# Neural-network predictions (not simulated directly)

## LuTaO4 (space group C2/c), O vacancy
ML-r²SCAN with HSE06 band edges results
remark: further charges may be stable
charge-state transition level (+/0) under the CBM: 1.8 eV

## Ge2B2O7 (space group C2/m), (001) surface
ML-DFT (r2SCAN) results
E − E_VBM of occupied surface states: 0.8 eV